Estimates for ideal, clean interfaces

hexagonal Ti3Se4(10-10) on top of inverse perovskite Ti3InN(110)
functional: surrogate r²SCAN+rVV10
work of separation: 2.63 J m-2

B2 HoHg(100) on top of cubic YB12(110)
functional: surrogate r²SCAN+rVV10
work of separation: 3.81 J m-2

tetragonal Sn(110) on top of trigonal CaMg2N2(0001)
functional: surrogate r²SCAN+rVV10
remark: this method failed a lab check: work of separation
work of separation: 0.85 J m-2

Cu3Au-type HfIr3(111) on top of trigonal GeO2(10-10)
functional: surrogate r²SCAN+rVV10
remark: this method failed a lab check: work of separation
work of separation: 3.59 J m-2

fcc Cu(111) on top of orthorhombic PtGe(011)
functional: surrogate r²SCAN+rVV10
work of separation: 2.37 J m-2

AlB2-type ThNi2(0001) on top of vacancy-ordered double perovskite Cs2ZrCl6(111)
functional: surrogate r²SCAN+rVV10
remark: this method failed a lab check: work of separation
work of separation: 0.49 J m-2

hexagonal BeO(11-20) on top of rhombohedral Y6WO12(01-12)
functional: surrogate r²SCAN+rVV10
work of separation: 0.85 J m-2

Ag(001) deposited on C40-type VSi2(0001)
functional: surrogate r²SCAN+rVV10
remark: this method has passed no lab check, and failed one on pairs that react
work of separation: 2.13 J m-2

C2/m NbSb2(20-1) on Fm-3m Cs2SnCl6(100)
functional: surrogate r²SCAN+rVV10
remark: this method failed a lab check: work of separation
work of separation: 0.21 J m-2

orthorhombic TiGe2(010) on top of rhombohedral NaHF2(01-12)
functional: surrogate r²SCAN+rVV10
remark: this method failed a lab check: work of separation
work of separation: 0.35 J m-2

Fd-3m ZrW2(100) on Fm-3m Ir(110)
functional: surrogate r²SCAN+rVV10
work of separation: 6.5 J m-2

hexagonal Zn(0001) on top of NaCl-type InTe(100)
functional: surrogate r²SCAN+rVV10
work of separation: 0.74 J m-2